Machine-learning estimates, not calculations

## 4H-SiC (space group P63mc), Bi_Si substitutional defect directly beside P on the C sublattice
ML-HSE06 results
binding energy when E_F lies at mid-gap: -0.66 eV

## α-Al2O3, Cl atom at an interstitial site beside Mn replacing an Al atom
ML-HSE06 results
remark: shallow levels aren't counted
(+1/0) level measured from the valence band maximum: 2.84 eV